Within ML-r2SCAN, quasi-harmonic to first order, Mg2HfB6 (magnesium hafnium boride) (P6/mmm, #191) is found to have a mean linear thermal expansion at 300 K by r2SCAN of 7 10⁻⁶/K.

ScBi3Te6 (P21/m) was studied in ML-HSE06, where its estimated band gap equals 0.8 eV.

Ta5Fe2In (I4/mmm) was studied in ML-r2SCAN, where its bulk modulus equals 182 GPa.

an a-Mg0.8Si0.2O1.2 gate dielectric on 3C-SiC was studied in ML-r2SCAN with hybrid band edges (remark: a learned potential made the glass; this method failed a lab check), where its electron barrier equals 3.0 eV.

Within ML-r2SCAN, LaIr2P2 (P3m1) (remark: without LO-TO splitting) is found to have a highest zone-center phonon frequency of 438 cm⁻¹.

Within ML-r2SCAN, Na9Np2Mn4Cr3Se18 (C2/m, #12) is found to have a plasma frequency of 0.7 eV.

Within ML-r2SCAN, CaPr2HfO6 (calcium praseodymium hafnium oxide) (P2_1/c, #14) is found to have an electronic permittivity of 4.2.

Within ML-r2SCAN+U, SrAl2SiO3N2 (P2_12_12_1, #19) (evaluated at temperature T = 300 K) is found to have an isotopically pure lattice thermal conductivity of 2.6 W/(m K).

A (112)-oriented surface of Nb-Rh-Pt compound NbRh4Pt4 (I4/mmm, #139) was studied in ML-r2SCAN, where its work function equals 4.8 eV.

the Cu9I4Cl6O4 (012) surface (P2_12_12, #18) (from the bulk band edges) was studied in ML-r2SCAN+rVV10, where its ionization potential equals 6.1 eV.

Within ML-HSE06 + spin-orbit coupling, In0.0625Al0.25Ga0.6875As/ZnS0.3125Se0.4375Te0.25 on GaSb(001) (remark: this method failed a lab check) is found to have a hole barrier from the first layer into the second of 0.5 eV.

Within ML-r2SCAN on a learned potential's paths, Sr migration by the vacancy mechanism in SrGeOsO6 (P321) (charge: 1, path: the easiest) is found to have a migration barrier of 1.8 eV.

Within ML-r2SCAN, the (110) surface of Tl12Si5O16 (I-43m) is found to have a surface energy of 0.2 J/m².

Within ML-r2SCAN, a (10-12)-oriented surface of Sc3Zr2Si3 (scandium zirconium silicide) (P6_3/mcm, #193) is found to have a work function of 3.7 eV.

Within ML-r2SCAN+rVV10, K3Na3Bi7Te14 (potassium sodium bismuth telluride) (Pm, #6) is found to have a shear modulus of 14 GPa.

an a-Ga0.7Hf0.3O1.65 gate dielectric on AlGaAs2 was studied in ML-r2SCAN with hybrid band edges (remark: a learned potential made the glass; this method failed a lab check), where its electron barrier equals -0.1 eV.